Values estimated by a neural network for known or invented materials (not calculations).

Within ML-r²SCAN+rVV10 with HSE06 band edges, monolayer PtTe2 on In(001) (remark: this method failed a lab check) is found to have an n-type SBH of 0.67 eV. Within ML-r²SCAN, tetragonal Zn4PdY5 [P4/mmm] is found to have a formation energy per atom of -0.48 eV per atom. Within ML-r²SCAN+rVV10 with HSE06 band edges, Sb(0001) on ZrSiO4(101) (zircon structure) is found to have an n-type SBH of 3.82 eV. Within ML-r²SCAN+rVV10, amorphous Ge60Mg8Se32 (remark: a learned potential made the glass) is found to have a dens. of 4.80 g cm⁻³. SrHf4As4 [Pmm2] was studied in ML-r²SCAN, where its shear elastic modulus equals 56 GPa. Within ML-r²SCAN with HSE06 band edges, Si on the N site (Si_{N}) in orthorhombic VCa3N3 [Cmcm] (remark: further charges may be stable) is found to have a trap level Et − Ev (0/−) of 1.00 eV. Within ML-r²SCAN, tetragonal V2BiO2 [I4/mmm] is found to have a plasma energy of 3.96 eV. The (1 1 0) face of orthorhombic IrNiSi2 [Pmc21] was studied in ML-r²SCAN, where its H2O adsorption energy (r2SCAN) equals -0.70 eV. Within ML-r²SCAN, the (1 1 0) face of monoclinic Zr2MgO5 [C2/c] (from the bulk band edges) is found to have an ionisation energy of 7.17 eV. Within ML-r²SCAN, ZrNi2Si2 in contact with GaN(10-10) is found to have an interfacial energy γ of 1.35 J/m2. orthorhombic Pt2NiBa2 [Immm] was studied in ML-r²SCAN, where its plasma energy equals 2.67 eV. Within ML-r²SCAN+U, orthorhombic InFe2O5 [Pbam] is found to have an electron effective mass m* of 2.58 mₑ. Within ML-HSE06, N on the O site (N_{O}) in rock-salt CdO (remark: further charges may be stable) is found to have a trap level Et − Ev (+/0) of 0.56 eV. Within ML-r²SCAN, AgAsSe [Pnma] is found to have a predicted band gap of 0.00 eV. The (-212) surface of Na4FeO4 [P-1] (from the bulk band edges) was studied in ML-r²SCAN, where its ionisation energy equals 3.59 eV. Within ML-HSE06, W on the Zr site (W_{Zr}) in rhombohedral Sr7ZrB6O18 [R-3] (remark: further charges may be stable) is found to have a trap level Et − Ev (0/−) of 4.43 eV.